ML-DFT-r2SCAN predicts that the neutral Tl vacancy (V(Tl)) in AcBeTlCu2W2O12 (P31m, #157) (Tl-rich) has a formation energy of 4.32 eV. ML-DFT-r2SCAN gives a neutral Mg vacancy in Mg2Ir2B (Immm) (Mg-rich) a formation energy of 2.26 eV.